# Values estimated by a neural network for known or invented materials (not first-principles results)

## Ac₃InSe₆ (actinium indium selenide) (Cmc2₁)
ML-r²SCAN+rVV10 results
directionally averaged lattice thermal conductivity κl at room temperature for a monoisotopic composition (Peierls–Boltzmann equation, r2SCAN): 1.9 W m⁻¹ K⁻¹

## Au in contact with AlN(0001̄)
ML-r²SCAN with HSE06 band edges results
remark: this method failed a lab check
n-type Schottky barrier height: 4.0 eV

## L12 NpGa₃
ML-r2SCAN results
estimated energy band gap: 0.0 eV

## K₀.₅Na₀.₅Ta₀.₅Nb₀.₅O₃/AgNbO₃ interface grown on LaGaO₃(001)
an ML model of a dielectric-dependent hybrid + SOC results
remark: this method failed a lab check
VBO (first layer relative to the second layer): -1.0 eV

## Ni₄₂Sn₃SbN₂ (P4/mmm)
ML-r2SCAN results
unscreened plasma frequency: 2.6 eV

## amorphous SiO₂/HfO₂ with a mixed-oxide dipole layer (50% Ce, 50% P)
ML-r2SCAN results
remark: a learned potential made the glass; this method failed a lab check; the HfO2 is largely crystalline
Vth shift: -0.58 V

## CoCdI₄ (cobalt cadmium iodide) (P1̄)
ML-r2SCAN results
modulus of rigidity (G): 6 GPa

## amorphous SiO2/HfO2 with an oxide layer of 75% Sn and 25% In
ML-r2SCAN results
remark: a learned potential made the glass; this method failed a lab check; the HfO2 is largely crystalline
Vth shift: -0.04 V

## CuPd(110) on Li2CO3(001) (zabuyelite structure)
ML-r²SCAN+rVV10 with HSE06 band edges results
n-type Schottky barrier height: 4.2 eV

## Zn(0001) on top of La-terminated La₂SiO₅(010)
ML-r²SCAN+rVV10 with HSE06 band edges results
n-type Schottky barrier height: 2.3 eV

## CaAt₂ (Pbcn), (110) surface plane
ML-r2SCAN results
VBM depth below vacuum: 6.3 eV

## HfFe₂Si₂Mo₃C (I4̄3m)
ML-r2SCAN results
bulk modulus B0: 220 GPa

## CoFe₇Si₄O₁₆ (Pc)
ML-r²SCAN+U and HSE06 results
low-frequency dielectric constant: 9

## Ba4PtAg3 (Pmm2), (212) surface
ML-r2SCAN results
WF: 2.4 eV

## BePd in contact with GaP(110)
ML-r2SCAN results
interfacial energy per unit area (γ_int): 1.0 J/m2

## SrTm₂Si₃O₁₀ (P1̄), F at the O position (F(O))
ML-r²SCAN with HSE06 band edges results
remark: further charges may be stable; 4f levels left out
(0/1−) thermodynamic transition level above the valence band edge: 5.6 eV

## Y6SiPt4S15 (C2/c)
ML-r2SCAN results
CBM effective mass: 0.8 m_e

## ErSb in contact with GaAs(001)
ML-r2SCAN results
interfacial energy per unit area (γ_int): 0.3 J/m2

## SrSnO₃ (strontium tin oxide) (Pm3̄m), single Sr ↔ Sn site swap, charge: 0
ML-r2SCAN results
ΔE for site exchange of a nearby atom pair: 5.6 eV

## BaTi₄O₉ (barium titanium oxide) (P6̄c2), neutral vacant O site (Va(O)), O-rich chemical potentials
ML-r2SCAN results
defect formation enthalpy ΔHf: 4.9 eV

## β-Al₁.₂₅In₀.₂₅Ga₀.₅O₃/β-Al₀.₂₅Ga₁.₇₅O₃ interface grown on β-Al₀.₅In₀.₂₅Ga₁.₂₅O₃(001)
an ML model of a dielectric-dependent hybrid + SOC results
remark: this method failed a lab check
CBO (second layer relative to the first layer): -0.5 eV

## K4Au8Al (C2/m), (20-1) surface
ML-r2SCAN results
surface energy σ: 0.5 J/m2

## glassy Zn₀.₉₁Lu₀.₀₉OxNy (N/(N+O) = 0.41)
ML-r²SCAN with HSE06's shift results
remark: a learned potential made the glass; this method failed a lab check
estimated Tauc bandgap Eg: 2.0 eV

## Ba6ThO8 (Fm-3m, no. 225), Th-on-Ba antisite
ML-DD-RSH-CAM results
remark: further charges may be stable
(1+/0) thermodynamic transition level above the valence band edge: 5.3 eV